formula  space group  functional  conduction-electron spin splitting [meV]
Rb2UOSe3  Immm  ML-r2SCAN + spin-orbit coupling  0.0
Ga<sub>6</sub>SeTe<sub>5</sub>  P-1  ML-r2SCAN + spin-orbit coupling  0.0
CaHfO<sub>8</sub>P<sub>2</sub>  C2/m  ML-r2SCAN + spin-orbit coupling  0.0
gallium rhodium sulfide (GaRhS<sub>3</sub>)  P2<sub>1</sub>/m  ML-r2SCAN + spin-orbit coupling  0.0
AsBe<sub>2</sub>P<sub>3</sub>Si<sub>2</sub>  C2  ML-r2SCAN + spin-orbit coupling  0.1
lithium iridium oxide (Li<sub>11</sub>IrO<sub>7</sub>)  P1  ML-r2SCAN + spin-orbit coupling  11.1
Ra2K3AtO6  C2/m  ML-r2SCAN + spin-orbit coupling  0.0
AlNa<sub>3</sub>O<sub>7</sub>Si<sub>2</sub>  I4/mmm  ML-r2SCAN + spin-orbit coupling  0.0